A fitted model's guesses for materials that may not exist.

ML-HSE run on monoclinic C₁₂H₁₄Cl₂ (space group P2₁/c, No. 14) finished: electronic part of the relative permittivity (εel) = 2.83
ML-r²SCAN run on triclinic Be₃Al₃N₅ (space group P1, No. 1) finished: high-frequency dielectric constant ε∞ (r2SCAN) = 4.28
ML-HSE run on hexagonal Sr(SH)Br (space group P6₃mc, No. 186) finished: electronic part of the relative permittivity (εel) = 3.02
ML-r²SCAN run on rhombohedral ZnIn₂GeSe₆ (space group R3, No. 146) finished: electronic part of the relative permittivity (εel) = 9.0
ML-HSE run on orthorhombic Ba₅In₂Se₈ (space group Cmcm, No. 63) finished: electronic part of the relative permittivity (εel) = 5.32
ML-r²SCAN run on Cu2MgSe2 (space group P21) finished: high-frequency dielectric constant ε∞ (r2SCAN) = 8.5
ML-r²SCAN run on orthorhombic RbCuTiS₃ (space group Cmcm, No. 63) finished: electronic part of the relative permittivity (εel) = 9.4
ML-HSE run on ZnAlGeN3 (space group R-3m) finished: electronic part of the relative permittivity (εel) = 5.24
ML-HSE run on orthorhombic U₂O(AsO₄)₂ (space group Cmce, No. 64) finished: electronic part of the relative permittivity (εel) = 3.34
ML-PBE0 run on FrWSnF7 (space group Pnma) finished: electronic part of the relative permittivity (εel) = 2.46
ML-r2SCAN+U and HSE06 run on LaTi3O6 (space group P21/m) finished: electronic part of the relative permittivity (εel) = 5.36
ML-r²SCAN run on cubic CdIn₄HgSe₄S₄ (space group Fd-3m, No. 227) finished: high-frequency dielectric constant ε∞ (r2SCAN) = 8.4
ML-r²SCAN run on Sr3SO6 (space group P4/mmm) finished: electronic part of the relative permittivity (εel) = 3.24
ML-r2SCAN+U run on monoclinic Li₄CaIn₂Mo₄O₁₈ (space group C2/c, No. 15) finished: electronic part of the relative permittivity (εel) = 3.70
ML-r2SCAN+U and HSE06 run on monoclinic Ba₃V₂Co₃W₃O₂₂ (space group P2/c, No. 13) finished: electronic part of the relative permittivity (εel) = 4.76
ML-r²SCAN run on tetragonal Cd₃SnHg₂S₆ (space group P-4m2, No. 115) finished: high-frequency dielectric constant ε∞ (r2SCAN) = 7.86
ML-r²SCAN run on orthorhombic Hg₅ZrTi₄O₁₅ (space group Cmm2, No. 35) finished: electronic part of the relative permittivity (εel) = 6.55
ML-HSE06, on the structure from LAK run on cubic Y₄Zn₃S₉ (space group F-43m, No. 216) finished: optical dielectric constant ε∞ calculated with HSE06 = 5.35
ML-r2SCAN and HSE06 run on monoclinic AgGeO₃ (space group C2/c, No. 15) finished: electronic part of the relative permittivity (εel) = 5.14
ML-HSE run on monoclinic B₂SiO₅ (space group P2₁/c, No. 14) finished: electronic part of the relative permittivity (εel) = 2.66
ML-HSE run on triclinic BaAg(ZrO₃)₂ (space group P-1, No. 2) finished: electronic part of the relative permittivity (εel) = 4.63
ML-HSE run on triclinic Ra₄GaNiIr₂O₁₂ (space group P-1, No. 2) finished: electronic part of the relative permittivity (εel) = 6.01
ML-r²SCAN run on orthorhombic Li₂Te₂O₇ (space group Imma, No. 74) finished: electronic part of the relative permittivity (εel) = 3.65
ML-r2SCANh run on tetragonal Mg₂Ge₃O₈ (space group P4/n, No. 85) finished: electronic part of the relative permittivity (εel) = 3.15